# Surrogate-model predictions (not simulated directly)

Task: estimate the ML-r2SCAN meta-GGA result for a neutral N vacancy in Y3ZnN (R-3c) (N-rich).
Answer: E$_{form}$ 4.59 eV

Q: What does ML-r2SCAN meta-GGA give for a neutral phosphorus vacancy (VP) in Nb$_2$P$_3$U (P-3m1, #164) (P-rich limit)?
A: The E$_{form}$ is 3.17 eV.

Q: What does ML-r2SCAN meta-GGA give for a neutral ruthenium vacancy (VRu) in KO$_8$Rb$_3$Ru$_2$ (P-3m1, #164) (Ru-rich limit)?
A: The E$_{form}$ is 5.11 eV.

Task: estimate the ML-r2SCAN meta-GGA result for a neutral O vacancy in GeO2 (I-42d) (O-rich).
Answer: E$_{form}$ 3.47 eV